Surrogate-model predictions for known or invented materials (not first-principles results)

Q: What does ML-r²SCAN give for Mn3Ga3AgP2 (manganese gallium silver phosphide) (No. 129)?
A: The resistivity times mean free path is 20.3 ×10⁻¹⁶ Ω m².

Q: What does ML-r2SCAN shifted to the HSE06 gap give for Ca2LaAuF8 (calcium lanthanum gold fluoride) (No. 139)?
A: The onset of direct absorption at 10 per μm is 6.46 eV.

Task: estimate the ML-r²SCAN result for SrCa3Fe intermetallic (No. 221).
Answer: reflectance (550 nm) 56.5 %

Q: What does ML-r2SCAN+rVV10 and r2SCAN give for BaCa2P2 (barium calcium phosphide) (No. 164)?
A: The electron polaron mass is 0.83 m_e.

Q: What does ML-r²SCAN give for ordered Mg0.5Cd0.5S (No. 31)?
A: The refractive index is 2.12.

Task: estimate the ML-r²SCAN result for Tb5Mg2Ge (I4/mcm).
Answer: elastic constant (C12) 28 GPa

Task: estimate the ML-r2SCAN+U and HSE06 result for Ca2CrVO6 (calcium chromium vanadium oxide) (No. 149).
Answer: electronic polarisability 16.2 Å³ per formula unit

Task: estimate the ML-r²SCAN result for MgAu6Al5 intermetallic (No. 71).
Answer: wavelength (dip in reflectance) 621 nm

Q: What does ML-r2SCAN+rVV10 give for amorphous Al-Si-B-O (cation ratio Al:Si:B = 61:22:17) (remark: a learned potential made the glass)?
A: The mean coordination of the cations is 4.17.

Task: estimate the ML-r2SCAN+U result for Cr4CuIr2MoO15 (No. 6).
Answer: elastic constant (C66) 73.7 GPa

Task: estimate the ML-r2SCAN+U result for RbCoPt2O6 (rubidium cobalt platinum oxide) (No. 162).
Answer: Young's modulus 82 GPa

Q: What does ML-GW (G0W0@r2SCAN) give for Cu2O3SSiZn (No. 8)?
A: The predicted least direct gap is 2.39 eV.

Task: estimate the ML-r²SCAN result for As2Pd5S2 (No. 12).
Answer: reflectance (550 nm) 55.3 %

Task: estimate the ML-r²SCAN result for Ho3LiS7Si (No. 173).
Answer: total infrared intensity 5969 km/mol

Task: estimate the ML-r²SCAN result for ClLaMoO4 (No. 14).
Answer: Debye temperature of the mean phonon frequency 623 K

Task: estimate the ML-r²SCAN result for Ti2RuGa3 (P63/mmc).
Answer: mean sound speed 3.57 km/s

Q: What does ML-r²SCAN give for LaSrZn2Al2 intermetallic (No. 164)?
A: The interband ε2 (0.75 eV) is 32.3.

Task: estimate the ML-r²SCAN result for BGa3Ge3H4Li4O12 (No. 218).
Answer: zero point energy 104 meV/atom

Q: What does ML-r2SCAN+rVV10 give for Cu (001) in contact with Ti-terminated 312 MAX-structured Ti3AlC2 (0001) (remark: this method failed a lab check)?
A: The work of adhesion (at most twice the metal's surface energy) is 4.09 J/m².

Task: estimate the ML-r2SCAN+U result for NiTaMnO6 (nickel tantalum manganese oxide) (No. 163).
Answer: volume 10.25 Å³/atom

Task: estimate the ML-r²SCAN result for CaInSi3 (calcium indium silicide) (No. 107).
Answer: lowest plasmon 14.3 eV

Q: What does ML-HSE06 give for the (001) surface of YCuO4 (yttrium copper oxide) (No. 88) (from the bulk band edges)?
A: The electron affinity is 5.39 eV.

Task: estimate the ML-r2SCAN with spin–orbit coupling result for K2O6PoTe (No. 225).
Answer: r2SCAN gap with the coupling 1.28 eV

Task: estimate the ML-r2SCAN+rVV10 result for YZrCo intermetallic (No. 12).
Answer: resistivity times mean free path along worst axis 39.5 ×10⁻¹⁶ Ω m²